Rough figures, taken from calculations and perturbed at random

{"compound": "monoclinic ZrO2", "system": "substitutional Ta on the Zr sublattice paired with interstitial H", "method": "approximate HSE06", "binding energy (positive if they attract) (Fermi level at the conduction band's bottom) [eV]": -0.1}
{"compound": "HfZrO4", "space_group": "Pc", "system": "W on Hf's site next to a vacancy of Zr, an ordered alloy", "method": "approximate HSE06", "remark": "a level of W_Hf–v_Zr may be missing", "location of ε(0/-2) above the valence band edge [eV]": 1.62}
{"compound": "polar orthorhombic HfO2", "system": "one Sr atom in place of a host Hf atom paired with the O monovacancy at nearest-neighbour distance", "method": "approximate HSE06", "remark": "the host may rearrange around Sr_Hf–v_O(+2)", "+2/0 level, VBM-referenced [eV]": 1.29}
{"compound": "4H-SiC", "system": "nearest-neighbor pair of a Cl atom occupying a C site and Al replacing a Si atom", "method": "approximate HSE06", "ε(-1/-2) − E_V [eV]": 3.24}